A fitted model's guesses for materials that may not exist.

According to ML-r2SCAN meta-GGA, Mn4Si3Rh2 [C2/m] has a spin polarization of the current of 15 %. At the ML-r2SCAN meta-GGA level, MgNb3Fe15Si16Rh45 [P4/mmm, #123] shows a spin polarization of the current of 35 %. According to ML-r2SCAN meta-GGA, La3PdFe2 [P4/mmm] has a spin polarization of the current of 27 %. At the ML-r2SCAN meta-GGA level, Sr5PtCo4 [P4/mmm] shows a spin polarization of the current of 33 %. According to ML-r2SCAN meta-GGA, Hf4Mn12NiPd7 [R-3m, #166] has a spin polarization of the current of 17 %. At the ML-r2SCAN meta-GGA level, Cr6Ni3B7C3 [P21/m] shows a spin polarization of the current of -2 %. At the ML-r2SCAN meta-GGA level, Co2NiRh2 [P-1, #2] shows a spin polarization of the current of 29 %. At the ML-r2SCAN meta-GGA level, Hf15Si3GeIr [P-6m2, #187] shows a spin polarization of the current of 2 %.